Properties predicted by machine learning for materials that may not exist (not simulated directly).

Formula	Space group	Theory	Result
ordered Sr0.6Ca0.4LiPO4	P2_1	ML-DFT (r2SCAN)	electronic part of the relative permittivity (εel) 2.66
ScGaS3	Pnma	ML-hybrid DFT (HSE06)	electronic part of the relative permittivity (εel) 5.36
Ca2Pb2ZrTi3O12	P4	ML-DFT (r2SCAN)	r2SCAN electronic dielectric constant 5.73
BiPO3	Pna2_1	ML-DFT (r2SCAN)	electronic part of the relative permittivity (εel) 4.49